Calculated results with some random noise added

approximate r2SCAN run on HfO2 (Pca21), Ta migration by the vacancy mechanism, polar orthorhombic, on Hf's site, paired with a vacancy of Hf, charge -3 finished: energy barrier for migration along [0 0 1] = 2.54 eV